ScTiGe (space group P4/nmm), (001) surface
functional: ML-RPBE
adsorption energy of atomic carbon at the GGA-RPBE level: 2.96 eV

La2FeAuN (space group P4/mmm), (001) surface
functional: ML-BEEF-vdW, on RPBE's structures
BEEF-vdW adsorption energy of OH: -1.89 eV

(10-10)-oriented Sr2Ni2Ge surface (space group P-3, no. 147)
functional: ML-RPBE
adsorption energy of atomic carbon at the GGA-RPBE level: 2.37 eV

(110)-oriented ScMoAl surface (space group Imma, no. 74)
functional: ML-RPBE
adsorption energy of atomic hydrogen at the GGA-RPBE level: -0.75 eV

(10-1)-oriented Y2SeO5 surface (space group C2/c, no. 15)
functional: ML-DFT (r2SCAN)
CO adsorption energy using the regularized-restored SCAN (r²SCAN) functional: -0.49 eV

(111)-oriented UWN2 surface (space group Pnma, no. 62)
functional: ML-RPBE
adsorption energy of atomic hydrogen at the GGA-RPBE level: -0.73 eV

(100)-oriented Ni2CoAs3 surface (space group Pnma, no. 62)
functional: ML-DFT (r2SCAN)
meta-GGA (r2SCAN) adsorption energy for *O: 0.88 eV

(107)-oriented CaCu6Ga2 surface (space group P4/mmm, no. 123)
functional: ML-DFT (r2SCAN)
meta-GGA (r2SCAN) adsorption energy for *N: -0.14 eV

(010)-oriented Ba32Ge2S17O17 surface (space group P-1, no. 2)
functional: an ML model of the study of adsorption in HSE06+D4 (starting from r2SCAN+rVV10's structures)
adsorption energy E_ads of CO calculated using HSE06 with the D4 dispersion correction: -0.82 eV

Sn2SbAs3 (space group Immm), (110) surface
functional: an ML model of the study of adsorption in HSE06+D4 (starting from r2SCAN's structures)
adsorption energy E_ads of OH calculated using HSE06 with the D4 dispersion correction: 0.26 eV

Sc2FeP (space group P1), (01-1) surface
functional: an ML model of the study of adsorption in HSE06+D4 (starting from r2SCAN's structures)
adsorption energy E_ads of H2O calculated using HSE06 with the D4 dispersion correction: -1.21 eV

SmPd4Au5 (space group P4/m), (121) surface
functional: ML-DFT (r2SCAN)
OOH adsorption energy using the regularized-restored SCAN (r²SCAN) functional: 2.94 eV

HfCoRh (space group Cmcm), (130) surface
functional: ML-DFT (r2SCAN)
meta-GGA (r2SCAN) adsorption energy for *F: -2.23 eV

EuNi2Sb2 (space group P4/nmm), (203) surface
functional: an ML model of the study of adsorption in HSE06+D4 (starting from r2SCAN's structures)
HSE06+D4 adsorption energy of hydrogen: -0.49 eV

(100)-oriented GeB2H surface (space group P2/c, no. 13)
functional: ML-RPBE
adsorption energy of atomic hydrogen at the GGA-RPBE level: 0.45 eV

(130)-oriented ordered MnSn1.75Ge0.25S surface (space group Cmcm, no. 63)
functional: ML-RPBE
adsorption energy of atomic carbon at the GGA-RPBE level: 3.56 eV

(001)-oriented La2B4C surface (space group Pbam, no. 55)
functional: an ML model of the study of adsorption in HSE06+D4 (starting from r2SCAN's structures)
HSE06+D4 adsorption energy of oxygen: -2.71 eV

(120)-oriented In6As2Se6S3 surface (space group Pmc21, no. 26)
functional: ML-RPBE
adsorption energy of atomic oxygen at the GGA-RPBE level: 1.09 eV

(010)-oriented SnAuTe surface (space group Pca21, no. 29)
functional: ML-BEEF-vdW, on RPBE's structures
E_ads(H) from BEEF-vdW: 0.45 eV

(120)-oriented YIn4N5 surface (space group Pmn21, no. 31)
functional: an ML model of the study of adsorption in HSE06 (starting from r2SCAN's structures)
H adsorption energy (HSE06): -1.30 eV

(20-1)-oriented Ti4Si3 surface (space group C2/m, no. 12)
functional: an ML model of the study of adsorption in HSE06 (starting from r2SCAN's structures)
energy of adsorption of NH3 from the Heyd–Scuseria–Ernzerhof (HSE06) functional: -1.20 eV

(0001)-oriented ScW2P3 surface (space group P-3m1, no. 164)
functional: ML-RPBE
adsorption energy of atomic hydrogen at the GGA-RPBE level: -0.51 eV

(221)-oriented V6PtGe surface (space group Pm-3, no. 200)
functional: an ML model of the study of adsorption in HSE06+D4 (starting from r2SCAN's structures)
HSE06+D4 adsorption energy of hydrogen: -1.27 eV

(010)-oriented Li2CaSiS4 surface (space group Pc, no. 7)
functional: an ML model of the study of adsorption in HSE06 (starting from r2SCAN's structures)
energy of adsorption of NH3 from the Heyd–Scuseria–Ernzerhof (HSE06) functional: -0.91 eV